La2Sc5In4AsRh4 (Pm) by ML-r2SCAN -> reflectance (650 nm) 48.0 %
monoclinic Ca3Ga8 (C2/m) by ML-r2SCAN -> reflectance (650 nm) 55.0 %
Mg2IrAl (I4/mmm) by ML-r2SCAN -> reflectance (650 nm) 46.1 %
cubic AcPtGe (P2_13) by ML-r2SCAN -> reflectance (650 nm) 49.1 %
tetragonal BaScAg2 (P4/mmm) by ML-r2SCAN -> reflectance (650 nm) 42.7 %
hexagonal NbNi3P3 (P6_3/mmc) by ML-r2SCAN+rVV10 -> reflectance (650 nm) 50.5 %
tetragonal YZrSc2TaTi (I4/mmm) by ML-r2SCAN -> reflectance (650 nm) 57.7 %
La3Ag (Imma) by ML-r2SCAN -> reflectance (650 nm) 69.9 %
tetragonal NbPd9Ga2 (P4/mmm) by ML-r2SCAN -> reflectance (650 nm) 64.5 %
tetragonal Sc2Si9Co (P4/mmm) by ML-r2SCAN -> reflectance (650 nm) 60.5 %
ZrPt4As2 (Pnma) by ML-r2SCAN -> reflectance (650 nm) 52.1 %
tetragonal SnNi2Pd (P4/mmm) by ML-r2SCAN -> reflectance (650 nm) 69.0 %